Approximate values from a learned model for materials that may not exist.

When amorphous Si43Ti39Y18 oxide is calculated with ML-r2SCAN with HSE06's shift (remark: a learned potential made the glass; this method failed a lab check), the estimated optical band gap Eg from the Tauc plot is 4.46 eV. We ran ML-r2SCAN with HSE06's shift on 62.6La2O3·37.4SiO2 glass (remark: a learned potential made the glass; this method failed a lab check) and found that its estimated optical band gap Eg from the Tauc plot is 5.39 eV. When amorphous Ca63Ga37 oxynitride with 50% N is calculated with ML-r2SCAN with HSE06's shift (remark: a learned potential made the glass; this method failed a lab check), the estimated optical band gap Eg from the Tauc plot is 2.81 eV. We ran ML-r2SCAN with HSE06's shift on 56.1ZrO2·24.5Ta2O5·14.4Bi2O3·5Ga2O3 glass (remark: a learned potential made the glass; this method failed a lab check) and found that its estimated optical band gap Eg from the Tauc plot is 4.35 eV. When Hf0.54La0.46O0.513N0.838 glass is calculated with ML-r2SCAN with HSE06's shift (remark: a learned potential made the glass; this method failed a lab check), the estimated optical band gap Eg from the Tauc plot is 2.92 eV. We ran ML-r2SCAN with HSE06's shift on amorphous Si42As4Te54 (remark: a learned potential made the glass; this method failed a lab check) and found that its estimated optical band gap Eg from the Tauc plot is 1.17 eV. We ran ML-r2SCAN with HSE06's shift on 27.4Al2O3·48.4SiO2·24.2ZnO glass (remark: a learned potential made the glass; this method failed a lab check) and found that its estimated optical band gap Eg from the Tauc plot is 4.92 eV. When 59B2O3·36.1SrO·4.9Al2O3 glass is calculated with ML-r2SCAN with HSE06's shift (remark: a learned potential made the glass; this method failed a lab check), the estimated optical band gap Eg from the Tauc plot is 6.87 eV. We ran ML-r2SCAN with HSE06's shift on 60SiO2·40GeO2 glass (remark: a learned potential made the glass; this method failed a lab check) and found that its estimated optical band gap Eg from the Tauc plot is 5.78 eV. When Zr20Zn6S74 glass is calculated with ML-r2SCAN with HSE06's shift (remark: a learned potential made the glass; this method failed a lab check), the estimated optical band gap Eg from the Tauc plot is 2.19 eV. When 62.9SnO2·21.6ZnO·12.4SiO2·3.1Ga2O3 glass is calculated with ML-r2SCAN with HSE06's shift (remark: a learned potential made the glass; this method failed a lab check), the estimated optical band gap Eg from the Tauc plot is 2.53 eV. When 95ZnO·5WO3 glass is calculated with ML-r2SCAN with HSE06's shift (remark: a learned potential made the glass; this method failed a lab check), the estimated optical band gap Eg from the Tauc plot is 2.48 eV. When Ba68S32 glass is calculated with ML-r2SCAN with HSE06's shift (remark: a learned potential made the glass; this method failed a lab check), the estimated optical band gap Eg from the Tauc plot is 2.21 eV. We ran ML-r2SCAN with HSE06's shift on 85.7SiO2·8.6Y2O3·5.7B2O3 glass (remark: a learned potential made the glass; this method failed a lab check) and found that its estimated optical band gap Eg from the Tauc plot is 6.76 eV. We ran ML-r2SCAN with HSE06's shift on Zr0.93Al0.07O1.579N0.257 glass (remark: a learned potential made the glass; this method failed a lab check) and found that its estimated optical band gap Eg from the Tauc plot is 3.86 eV. We ran ML-r2SCAN with HSE06's shift on Sb26Se37S37 glass (remark: a learned potential made the glass; this method failed a lab check) and found that its estimated optical band gap Eg from the Tauc plot is 1.38 eV. When Nb12Se88 glass is calculated with ML-r2SCAN with HSE06's shift (remark: a learned potential made the glass; this method failed a lab check), the estimated optical band gap Eg from the Tauc plot is 1.34 eV. When 56SiO2·35SnO2·9WO3 glass is calculated with ML-r2SCAN with HSE06's shift (remark: a learned potential made the glass; this method failed a lab check), the estimated optical band gap Eg from the Tauc plot is 4.19 eV. We ran ML-r2SCAN with HSE06's shift on Ga55Te42Se3 glass (remark: a learned potential made the glass; this method failed a lab check) and found that its estimated optical band gap Eg from the Tauc plot is 1.01 eV. We ran ML-r2SCAN with HSE06's shift on 91HfO2·9PbO glass (remark: a learned potential made the glass; this method failed a lab check) and found that its estimated optical band gap Eg from the Tauc plot is 4.65 eV. When Ag12Sb25Te17Se46 glass is calculated with ML-r2SCAN with HSE06's shift (remark: a learned potential made the glass; this method failed a lab check), the estimated optical band gap Eg from the Tauc plot is 0.85 eV. We ran ML-r2SCAN with HSE06's shift on 35.1P2O5·58.1CaO·6.8ZrO2 glass (remark: a learned potential made the glass; this method failed a lab check) and found that its estimated optical band gap Eg from the Tauc plot is 6.34 eV. When Hf28Te23Se26S23 glass is calculated with ML-r2SCAN with HSE06's shift (remark: a learned potential made the glass; this method failed a lab check), the estimated optical band gap Eg from the Tauc plot is 1.63 eV. When 69.3ZrO2·30.7Bi2O3 glass is calculated with ML-r2SCAN with HSE06's shift (remark: a learned potential made the glass; this method failed a lab check), the estimated optical band gap Eg from the Tauc plot is 3.62 eV.